{"formula": "Ga(010) on Y-ended YB2(11−21) (aluminium diboride structure)", "xc": "ML-r²SCAN+rVV10", "remark": "this method failed a lab check", "interfacial cleavage energy [J/m^2]": 2.1}
{"formula": "Al0.5Ga0.5As0.875Sb0.125/GaAs on Ge(110)", "xc": "ML-HSE06 + SOC", "remark": "this method failed a lab check", "valence band offset (first layer relative to the second layer) [eV]": 0.0}
{"formula": "Zn2AgCa6", "sg": "Immm, #71", "xc": "ML-r²SCAN", "predicted band gap [eV]": 0.0}
{"formula": "junction between InAs1−xSbx (x = 0.125) and Al0.9375Ga0.0625As0.0625Sb0.9375 on GaSb(001)", "xc": "ML-HSE06 + SOC", "remark": "this method failed a lab check", "valence band offset (first layer relative to the second layer) [eV]": 0.0}
{"formula": "Fe4Y2O9", "sg": "Pbam, #55", "case": "neutral Y vacancy, Y-rich growth conditions", "xc": "ML-r²SCAN+U", "ΔEf [eV]": 12.6}
{"formula": "ReNbSi", "sg": "P-62m, #189", "xc": "ML-r²SCAN", "shear modulus of elasticity [GPa]": 124}
{"formula": "junction between InxGa1−xSb (x = 0.3125) and InxAl1−xSb (x = 0.8125) on In0.8125Al0.1875Sb(001)", "xc": "ML-HSE06 + SOC", "remark": "this method failed a lab check", "conduction band offset (second layer relative to the first layer) [eV]": 0.3}
{"formula": "AgSnSF", "sg": "P4/nmm, #129", "xc": "ML-r²SCAN", "static εr": 95}
{"formula": "TaCrN2", "sg": "R3m, #160", "xc": "ML-r²SCAN", "bulk modulus B [GPa]": 290}
{"formula": "LiI (110) deposited on SiO2 (10-11) [P3_121]", "xc": "ML-r²SCAN+rVV10", "remark": "this method failed a lab check", "work of separation (WoS) [J/m^2]": 1.2}
{"formula": "(102)-oriented GePd2Si2 surface", "sg": "I4/mmm, #139", "xc": "ML-r²SCAN", "work function Φ [eV]": 4.7}
{"formula": "a-Co-B (38 at.% B, balance Co)", "xc": "ML-r²SCAN", "remark": "a learned potential made the glass", "material density [g/cm3]": 7.8}
{"formula": "melt-quenched amorphous Ta-Al-Se-Te (35 at.% Al, 19 at.% Se and 9 at.% Te, balance Ta)", "xc": "ML-r²SCAN+rVV10", "remark": "a learned potential made the glass", "modulus of elasticity in tension [GPa]": 91}
{"formula": "BaSc2Si3O10", "sg": "P21/m", "case": "Na on Ba's site", "xc": "ML-HSE", "remark": "further charges may be stable", "E(−/0) - E_VBM [eV]": 0.7}
{"formula": "Au2SbS", "sg": "R-3m, #166", "case": "neutral Sb vacancy, Sb-rich growth conditions", "xc": "ML-r²SCAN", "ΔEf [eV]": 0.3}
{"formula": "Cu (111) coating on BeO (11−20)", "xc": "ML-r²SCAN+rVV10", "remark": "this method failed a lab check", "interfacial cleavage energy [J/m^2]": 0.6}